# A fitted model's guesses

ML-HSE06 hybrid DFT predicts that Am2CrO10Se2 (P-1) has an estimated VBM–CBM gap of 2.4 eV.